Surrogate-model predictions

Formula; Theory; Remark; Work of interfacial separation [J/m2]
Sn(110) on a tetragonal GeO2(100) substrate; surrogate r2SCAN+rVV10; this method failed a lab check: work of separation; 0.4
HoTe(100) on a FeNi(101) substrate; surrogate r2SCAN+rVV10; -; 2.1
CuAu3(100) on a TaO2(100) substrate; surrogate r2SCAN+rVV10; -; 1.21
YRh2(110) on a BaWO4(112) substrate; surrogate r2SCAN+rVV10; this method failed a lab check: work of separation; 1.17